ML estimates:

glassy Zr0.71Ti0.16Al0.13O1.935 by ML-r2SCAN with HSE06's shift (remark: a learned potential made the glass; this method failed a lab check) → estimated Tauc optical gap 4.47 eV
glassy As23Ge36P13Sb28 by ML-r2SCAN with HSE06's shift (remark: a learned potential made the glass; this method failed a lab check) → estimated Tauc optical gap 0.29 eV
amorphous Zn92K8 oxynitride with 27% N by ML-r2SCAN with HSE06's shift (remark: a learned potential made the glass; this method failed a lab check) → estimated Tauc optical gap 1.90 eV
glassy Y0.54Hf0.33Ti0.13O1.73 by ML-r2SCAN with HSE06's shift (remark: a learned potential made the glass; this method failed a lab check) → estimated Tauc optical gap 4.52 eV